# Predictions of a model fitted to DFT for possibly hypothetical materials (not calculations)

Formula  Symmetry  Case  Theory  E_form [eV]
Na2Pt3In  R-3m  neutral Pt vacancy, Pt-rich  ML-r2SCAN meta-GGA  1.6
barium titanium indium nitride Ba6Ti8In3N7  Fm-3m  V_Ba⁰ center, Ba-rich limit  ML-r2SCAN meta-GGA  1.1
B2 C2 Np1  P4/mbm  V_Np⁰ center, Np-rich limit  ML-r2SCAN meta-GGA  3.5
SnZrS3  Pnma  neutral S vacancy, S-rich  ML-r2SCAN meta-GGA  2.8
Mg1 Nb1 O9 Ra3 Ta1  P3m1  V_O⁰ center, O-rich limit  ML-r2SCAN meta-GGA  6.5
Rh1 S4 Te1  P2_1/c  V_Te⁰ center, Te-rich limit  ML-r2SCAN meta-GGA  0.7
scandium chromium carbide Sc2Cr2C3  C2/m  V_Cr⁰ center, Cr-rich limit  ML-r2SCAN meta-GGA  3.1
Ga2 Na1 Sb1 Te2  I-4m2  V_Na⁰ center, Na-rich limit  ML-r2SCAN+rVV10  1.7
vanadium indium molybdenum carbide V4In6Mo8C9  P6_3/mmc  v_In⁰ center, In-rich limit  ML-r2SCAN meta-GGA  0.4
Ga2 O5 Si1  Cmcm  V_O⁰ center, O-rich limit  ML-r2SCAN meta-GGA  4.8
cubic pyrochlore Ca2Nb2O7  -  V_O⁰ center, O-rich limit  ML-r2SCAN meta-GGA  5.1
Pd2In intermetallic  Pnma  V_Pd⁰ center, Pd-rich limit  ML-r2SCAN meta-GGA  1.0
LiCa3Sb4  Pm-3m  neutral Sb vacancy, Sb-rich  ML-r2SCAN meta-GGA  0.5
Mg14CoCdO16  P4/mmm  neutral Mg vacancy, Mg-rich  ML-r2SCAN+U  6.5
O7 Te2 Zn2  P1  V_Te⁰ center, Te-rich limit  ML-r2SCAN meta-GGA  5.5
Hf2 N2 Se1  I4/mmm  V_Hf⁰ center, Hf-rich limit  ML-r2SCAN meta-GGA  10.6